Output of a DFT surrogate for materials that may not exist (not calculations):

[ML-r2SCAN+U] K2NiF4-type potassium tetrafluorozincate, at 300 K: v_median of heat-carrying phonons = 2.6 km s⁻¹
[ML-r2SCAN+rVV10] Hg2ZnSe2S (No. 36), at 300 K: v_median of heat-carrying phonons = 1.3 km s⁻¹